Q: What does ML-r²SCAN+rVV10 give for TeNiS2 [No. 62]?
A: The formation energy per atom including spin-orbit coupling is -0.2 eV/atom.

Q: What does ML-r²SCAN+rVV10 give for C10H8Br2N2Zn [No. 15]?
A: The electron effective mass for density of states calculations is 7 m_0.

Q: What does ML-r2SCAN give for rubidium cadmium fluoride (RbCdF3) [No. 221]?
A: The K/G is 2.5.

Task: estimate the ML-r2SCAN result for V3MoAl3Ge2 [P-62m].
Answer: best-axis ρλ 27 ×10⁻¹⁶ Ω m²

Q: What does ML-r²SCAN+rVV10 and r²SCAN give for K3VSe2S2 [Cmm2]?
A: The maximum shear piezoelectric coefficient d is 19 pC/N.

Task: estimate the ML-r2SCAN result for VTi2Si2 [No. 127].
Answer: magnitude of the spin polarization at the Fermi level 0 %

Task: estimate the ML-r²SCAN with HSE06 band edges result for interstitial H in BaSiO3 [R-3m] (in the growth that favours it most) (remark: further charges may be stable).
Answer: formation energy at the VBM for charge state +1 -1.2 eV

Task: estimate the ML-HSE06+D3 result for Cs2Si15Hg2Bi2As11 [No. 11].
Answer: atomic volume 25 Å3/atom